# Properties predicted by machine learning for possibly hypothetical materials

ML-r2SCAN+rVV10 run on Sc2O2S (Immm) finished: compressional wave velocity = 7.6 km s⁻¹
ML-r2SCAN+U run on CrMn2SrF8 (Cmmm) finished: compressional wave velocity = 5.2 km s⁻¹
ML-r2SCAN+rVV10 run on Ti3Se2Te4 (P3m1) finished: compressional wave velocity = 3.2 km s⁻¹
ML-r²SCAN run on SnTbLi (P-62m) finished: compressional wave velocity = 4.1 km s⁻¹